Estimates for ideal, clean interfaces

{"formula": "film of hexagonal Zr(10-10) on orthorhombic V2C(010)", "xc": "ML-predicted r2SCAN+rVV10", "ideal work of separation [J/m2]": 4.72}